ordered Cs0.5K1.5ZnSn in P21, monoclinic by ML-DFT-r2SCAN -> rigidity modulus 7 GPa
Mo3Ti6Hf15C8N15 in Pmmm, orthorhombic by ML-DFT-r2SCAN -> rigidity modulus 185 GPa
CsAlZnGaGeRu4 in I4/mmm, tetragonal by ML-r2SCAN+rVV10 -> rigidity modulus 37 GPa
TiTaCo in Fmmm by ML-DFT-r2SCAN -> rigidity modulus 49 GPa
In3Ti4Sc2C3 in C2/c, monoclinic by ML-DFT-r2SCAN -> rigidity modulus 91 GPa
perovskite europium manganite by ML-r2SCAN+U -> rigidity modulus 81 GPa
LiFeS2 in Cm by ML-r2SCAN+rVV10 -> rigidity modulus 14 GPa
Zr24CuAs7Te48 in P1, triclinic by ML-r2SCAN+rVV10 -> rigidity modulus 23 GPa
Y5Hf3N8 in R-3m by ML-DFT (LDA) -> rigidity modulus 164 GPa
Sn7In8CoF40 in C2, monoclinic by ML-DFT-r2SCAN -> rigidity modulus 17 GPa
ZnRh4Ti3 in R-3m, rhombohedral by ML-DFT-r2SCAN -> rigidity modulus 43 GPa
SnZnS2 in Pnma, orthorhombic by ML-DFT-r2SCAN -> rigidity modulus 22 GPa